Crystal	Theory	Remark	Electron barrier height [eV]
4H-SiC(0001̄) with a titanium monotelluride overlayer	ML-r2SCAN with HSE06 band edges	this method failed a lab check	1.28
ZrOs2 on β-Ga2O3(001)	ML-r2SCAN with HSE06 band edges	this method failed a lab check	0.05